formula	symmetry	case	theory	remark	result
BeS	F-43m	-	ML-r2SCAN	-	static ε_r 6.9
Ba₂CaSi₂O₇	P-42₁m	Li substitutional on Ca	ML-r2SCAN with HSE06 band edges	further charges may be stable	E(0/−) - E_VBM 1.69 eV
Fm-3m CaSe(100) on P-4m2 InGaAs2(100) [zincblende (110)]	-	-	ML-r2SCAN+rVV10 with HSE06 band edges	-	VBM of CaSe relative to InGaAs₂ -1.00 eV
ThSnF	P4/nmm	neutral missing F atom, F-rich	ML-r2SCAN	-	defect formation enthalpy ΔH_f 5.73 eV